{"formula": "amorphous Ta62Li38 oxide", "xc": "ML-r²SCAN+rVV10", "remark": "a learned potential made the glass", "tensile modulus [GPa]": 89}